Calculated results with some random noise added

orthorhombic Si2N2O, substitutional B on the Si site and substitutional P on the Si site side by side by approximate HSE06 → (0/-2) level measured from the valence band maximum 5.34 eV
HfO2 (Pca21), Y replacing a Hf atom paired with a missing O atom by approximate HSE06 → binding energy (positive if they attract) (Y_Hf(-1) + v_O(0) → Y_Hf–v_O(-1)) 0.17 eV
bixbyite Y2O3, nearest-neighbour pair of a single Zr atom replacing Y and Ge at a site normally held by Y by approximate HSE06 → fixed-charge binding energy for Ge_Y(+1) + Zr_Y(+1) → Ge_Y–Zr_Y(+2) -0.19 eV
Au, Au-site In with an adjacent Au vacancy, fcc by approximate r2SCAN → energy barrier for diffusion (excluding formation) (in all three dimensions) 0.43 eV
zinc-blende GaAs, complex of a missing arsenic atom and a vacant gallium site by approximate HSE06 (remark: v_As can rearrange into a lower defect; v_Ga can rearrange into a lower defect) → energy lowering upon pairing, v_As(+1) + v_Ga(-1) → v_As–v_Ga(0) 2.25 eV
α-quartz SiO2, Cu interstitial beside Hf substituting for Si by approximate HSE06 → equilibrium binding energy at mid-gap -0.12 eV
tetragonal GeO2, F_O substitution next to a vacancy on the Ge site by approximate HSE06 (remark: F_O–v_Ge(+2) can rearrange into a lower defect; the host may rearrange around F_O–v_Ge(+2); a lower state of F_O–v_Ge(+2) may be missing; F_O–v_Ge can rearrange into a lower defect; v_Ge(0) can rearrange into a lower defect; the host may rearrange around v_Ge(0); v_Ge can rearrange into a lower defect) → complex binding energy, F_O(+1) + v_Ge(0) + h⁺ → F_O–v_Ge(+2) 2.17 eV
HfZrO4 (Pc), La on Zr's site next to Y on Zr's site, an ordered alloy by approximate HSE06 → binding energy of the pair in charge state -2 -0.29 eV
TiO2, interstitial La atom in charge state +3, rutile by approximate r2SCAN (remark: The r2SCAN search in the smaller supercell gave a path whose top lies 0.3 eV above this path's highest saddle in that same cell; r2SCAN's barrier changed by -0.38 eV from the smaller supercell to the larger, so it may not be converged in the cell's size; In r2SCAN a form with the displaced host atom further from the guest, or the host further rearranged, lies up to 0.7 eV below the lowest compact form) → migration barrier (in all three dimensions) 1.15 eV
4H-SiC, complex of Al at a Si site and Si substituting for C by approximate HSE06 → defect-pair binding energy for Al_Si(-1) + Si_C(0) → Al_Si–Si_C(-1) -0.54 eV
InGaZnO4 (P2/m), Sn occupying one Ga site paired with one Si atom in place of a host Ga atom at nearest-neighbour distance, an ordered alloy by approximate HSE06 → E_B (neutral) 0.21 eV
wurtzite GaN, As at a site normally held by N directly beside F occupying one N site by approximate HSE06 → binding energy (positive if they attract) (As_N(0) + F_N(+2) → As_N–F_N(+2)) 0.33 eV
BeO (P63mc), Ca_Be bound to a nearest-neighbour Be vacancy [-2], wurtzite by approximate HSE06 → migration barrier (within the (0 0 1) plane) 2.25 eV
wurtzite AlN, single B atom replacing Al in the first coordination shell of a vacancy on the Al sublattice by approximate HSE06 (remark: B_Al–v_Al can rearrange into a lower defect) → -1/-2 level relative to the VBM 2.12 eV
GaSb, Cl on interstitial sites carrying total charge -1, zinc-blende by approximate r2SCAN → migration enthalpy (in all three dimensions) 1.6 eV
NiSi (Pnma), Pd_Ni–V_Ni complex, orthorhombic by approximate r2SCAN → hopping barrier for long-range diffusion (in all three dimensions) 2.46 eV
bulk 2H-WS2, interstitially diffusing Al in the +1 charge state by approximate HSE06 (remark: r2SCAN's barrier changed by -0.12 eV from the smaller supercell to the larger, so it may not be converged in the cell's size) → migration enthalpy (within the (0 0 1) plane) 1.65 eV
periclase (MgO), vacant Mg site adjacent to Ga on the Mg sublattice by approximate HSE06 → binding energy with pair and constituents neutral 5.91 eV
elemental silicon (Si), vanadium interstitial defect by approximate DFT-HSE06 → (+/0) thermodynamic transition level above the valence band edge 1.11 eV
zinc-blende InP (F-43m), Si replacing an In atom beside Cd replacing an In atom by approximate HSE06 → reaction energy gain for Cd_In(-1) + Si_In(+1) → Cd_In–Si_In(0) 0.2 eV
cubic Sc2O3, nearest-neighbor pair of the Sc vacancy and Mg replacing a Sc atom by approximate HSE06 (remark: Mg_Sc–v_Sc(-4) may not be converged) → binding energy evaluated at the conduction band's bottom -0.99 eV
beta-Si3N4 (P63/m), P at a site normally held by Si in the first coordination shell of the B-on-Si substitution by approximate HSE06 → binding energy for B_Si(0) + P_Si(+1) → B_Si–P_Si(+1) 0.19 eV
TiC, Pd on the Ti site paired with a Ti vacancy, rock-salt by approximate r2SCAN (remark: The search reached its limit of time before it had tried every likely hop, so a lower path is likelier than usual; The C atoms round a vacancy of Ti can bond to each other in many ways, of which a search meets only some) → migration energy (in all three dimensions) 6.7 eV
c-In2O3, N in place of one O atom paired with a H_i interstitial by approximate HSE06 (remark: N_O–H_i(+4) may not be converged) → location of ε(+4/+3) above the valence band edge 1.05 eV